| Formula | Space group | System | Theory | Remark | Result |
|---|---|---|---|---|---|
| amorphous Si80Al11Sr9 oxide | - | - | ML-r2SCAN | a learned potential made the glass | DC dielectric constant 5.0 |
| Hf26Ta3Nb3N32 | R32 | neutral N vacancy, N-rich | ML-r2SCAN | - | defect formation enthalpy ΔH_f 1.2 eV |
| amorphous Si55Ge15Se30 | - | - | ML-r2SCAN with HSE06's shift | a learned potential made the glass; this method failed a lab check | predicted E_g (Tauc) 1.3 eV |
| Cu4Si | P213 | - | ML-r2SCAN | - | E_form 0.0 eV/atom |
| Ca4Nb2O9 | P21/c | - | ML-r2SCANh | - | ε_s 32 |
| PbGa3CuNi4 | P4/nmm | - | ML-PBEsol | - | G 37 GPa |
| MgBe2N2 | P-3m1 | (0001) surface | ML-r2SCAN | - | ionization energy 4.4 eV |
| Ta in Al at 600 K | - | - | ML-r2SCAN | - | ΔG_seg (bulk → GB) -0.3 eV |
| IrY4Se3 | Cmmm | - | ML-r2SCAN | - | bulk modulus 74 GPa |
| Ni(111) on top of Pt2Si(100) | - | - | ML-r2SCAN+rVV10 | this method failed a lab check | interface separation energy 3.7 J m-2 |
| TaPdPt2 | Pmmn | (001) surface | ML-r2SCAN | - | work function φ 5.1 eV |
| BaTbCu2S4 | I-4 | - | ML-r2SCANh | - | E_form -1.5 eV/atom |
| Cd3HgTe4 | P-43m | zinc at the tellurium position, at the chemical potential limit most favorable to the defect | ML-r2SCAN+rVV10 with HSE06 band edges | further charges may be stable | energy of defect formation with the Fermi level at the gap centre 2.2 eV |
| Ir(111) on N-ended Ti3AlN(001) (antiperovskite structure) | - | - | ML-r2SCAN+rVV10 | this method failed a lab check | interface separation energy 4.4 J m-2 |
| junction between KSbO3 and LaScO3, pseudomorphic on SrSnO3(001) | - | - | an ML model of a dielectric-dependent hybrid + SOC | this method failed a lab check | conduction band discontinuity ΔE_c (positive if higher in the second layer) 3.9 eV |
| KTa0.25Nb0.75O3/KNbO3 on Ba0.5Pb0.5Zr0.5Ge0.5O3(001) | - | - | an ML model of a dielectric-dependent hybrid + SOC | this method failed a lab check | conduction band discontinuity ΔE_c (positive if higher in the second layer) -0.1 eV |